1. cubic YTm₇Si₁₆Ru₈ (Pm3̄m, #221): ML-r2SCAN meta-GGA resistivity ρ at 300 K 94 uOhm cm
2. orthorhombic LaSnGe (Cmcm, #63): ML-r2SCAN meta-GGA resistivity ρ at 300 K 32.4 uOhm cm
3. tetragonal Zr₈Cu₃Zn (P4/mmm, #123): ML-r2SCAN meta-GGA resistivity ρ at 300 K 46.4 uOhm cm
4. tetragonal InCu₂Te (I4/mmm, #139): ML-r2SCAN meta-GGA resistivity ρ at 300 K 31.2 uOhm cm
5. tetragonal RuPd₇ (I4/mmm, #139): ML-GGA-PBEsol resistivity ρ at 300 K 17.5 uOhm cm
6. ZrTi3Mn4Si12S4 (P2): ML-r2SCAN meta-GGA resistivity ρ at 300 K 77 uOhm cm
7. hexagonal V₄GaGeN₂ (P6̄m2, #187): ML-GGA-PBEsol resistivity ρ at 300 K 40.1 uOhm cm
8. CaSi2 (P-3m1): ML-r2SCAN meta-GGA resistivity ρ at 300 K 30.3 uOhm cm
9. orthorhombic divanadium phosphide (V₂P) (Pnma, #62): ML-r2SCAN meta-GGA resistivity ρ at 300 K 48 uOhm cm
10. monoclinic Ga₃Co₉O₁₀ (C2/c, #15): ML-GGA-PBEsol resistivity ρ at 300 K 50 uOhm cm
11. Fe4Rh (I4/m): ML-GGA-PBEsol resistivity ρ at 300 K 5.7 uOhm cm
12. tetragonal La₅MgTe₈ (I4̄, #82): ML-r2SCAN meta-GGA resistivity ρ at 300 K 225 uOhm cm
13. monoclinic CaMgScPt (C2/m, #12): ML-r2SCAN meta-GGA resistivity ρ at 300 K 37.9 uOhm cm
14. orthorhombic SmPt₅Nb₄ (Cmmm, #65): ML-r2SCAN meta-GGA resistivity ρ at 300 K 25.9 uOhm cm
15. orthorhombic Nb₄NiC₂ (Cmcm, #63): ML-PBEsol with spin–orbit coupling resistivity ρ at 300 K 54 uOhm cm
16. Fe4ZnC (C2/c): ML-GGA-PBEsol resistivity ρ at 300 K 51 uOhm cm